Machine-learning estimates, not calculations

Formula & Method & Remark & Work of separation [J/m²] \\
\hline
hexagonal Nb$_{5}$N$_{6}$(10-12)/cubic gold(110) interface & ML-predicted r2SCAN+rVV10 & - & 1.9 \\
hexagonal niobium disilicide (0001)/monoclinic magnesium metavanadate (001) interface & ML-predicted r2SCAN+rVV10 & this method failed a lab check: work of separation & 1.3 \\
tetragonal lead titanate (210)/cubic barium stannate (110) interface & ML-predicted r2SCAN+rVV10 & - & 2.1 \\
Fm-3m Pd(110) on Immm V3B4(001) & ML-predicted r2SCAN+rVV10 & - & 4.6 \\